Estimates, from a fitted model

Assume the ML-estimated band gap of the terbium iron oxide Tb$_{2}$Fe$_{2}$O$_{5}$ is 3.00 electronvolts.